Neural-network predictions for materials that may not exist.

When BaP2O6 (space group P-31m, no. 162) (absolute temperature 300 K) is calculated with ML-r²SCAN, the wave-like tunneling share of κ_L in percent is 2.6.